Learned estimates of DFT results.

compound, symmetry, case, method, remark, result
Ca3Pd8Ir, R-3m, -, ML-r2SCAN, -, ħω_p 3.19 eV
Co(0001)/monolayer GeS contact, -, -, ML-r2SCAN+rVV10, -, unrelaxed interfacial cleavage energy 2.47 J/m2
amorphous lead-sulfur (39 at.% Pb and 61 at.% S), -, -, ML-r2SCAN with HSE06's shift, a learned potential made the glass; this method failed a lab check, predicted Tauc gap 1.56 eV
monolayer BiOI on Y(10-10), -, -, ML-r2SCAN+rVV10 with HSE06 band edges, this method failed a lab check, n-type Schottky barrier height -0.72 eV
trigonal PdCs2TeO6, #164, -, ML-r2SCAN, -, high-frequency dielectric constant 3.68
a-SiC1.317N0.122 (density 2.334 g/cm³), -, -, ML-r2SCAN, a learned potential made the glass, DC dielectric constant 11.5
TlV/ZrO2 interface, -, -, ML-r2SCAN, a learned potential made the glass; this method failed a lab check, effective work function 4.01 eV
triclinic ZrHf7O16, #1, "point defect Y_Hf, in the growth that favours it most", ML-r2SCAN with HSE06 band edges, further charges may be stable, midgap formation energy -0.30 eV
monoclinic RaTeO4, #14, -, ML-r2SCAN, without LO-TO splitting, top zone-centre optical mode 768 cm⁻¹
rhombohedral ScTiO2, #166, -, ML-HSE06, -, predicted energy gap 0.00 eV
amorphous Al52P28W13K7 oxide, -, -, ML-r2SCAN+rVV10, a learned potential made the glass, Young's modulus 63 GPa
GaSb/GaSb0.75As0.25 heterostructure grown on InP(001), -, -, ML-HSE06 with spin–orbit coupling, this method failed a lab check, VBO (GaSb − GaAs0.25Sb0.75) 0.21 eV
amorphous Si52Al24V24 oxide, -, -, ML-HSE06, a learned potential made the glass, predicted gap with tail states 4.35 eV
hexagonal Pd2Si, #189, "point defect V_Pd^{×}, Pd-rich", ML-r2SCAN, -, defect formation enthalpy ΔH_f 1.46 eV
amorphous SiO2/HfO2 stack with an oxide layer whose cations are 75% actinium and 25% tungsten, -, -, ML-r2SCAN, a learned potential made the glass; this method failed a lab check; the HfO2 is largely crystalline, V_t shift -0.513 V
RbTaO3, R3c, "interstitial O, in the growth that favours it most", ML-r2SCAN with HSE06 band edges, further charges may be stable, midgap formation energy 2.61 eV